Within ML-r2SCAN+rVV10 with HSE06 band edges, the AuIn2 (111)–SnS monolayer interface (remark: this method failed a lab check) is found to have a Schottky barrier Φ_n of 0.8 eV. Ni12Ag3H21N8O16 in P-42c was studied in ML-HSE06, where its estimated VBM–CBM gap equals 2.5 eV. Within ML-r2SCAN, IrNb7 in Im-3m is found to have an incompressibility of 206 GPa. Ba5(BO3)3F in Pnma was studied in ML-r2SCAN (remark: without LO-TO splitting), where its top zone-centre optical mode equals 1303 cm-1. Within ML-r2SCAN, La2TcSn6 in Cmce is found to have an estimated VBM–CBM gap of 0.0 eV. Within ML-r2SCAN, the (2 2 1) Mn4PtZn2 surface in Cmmm is found to have a work function Φ of 4.4 eV. Within ML-r2SCAN+rVV10, tetragonal AuBr (001) grown on cubic CuBr (111)A (remark: this method failed a lab check) is found to have an interfacial work of separation of 0.2 J m⁻². O hopping between interstitial positions in BiAlTeO6 in P312 (path: the easiest) was studied in ML-r2SCAN on a learned potential's paths, where its activation energy for migration equals 1.2 eV.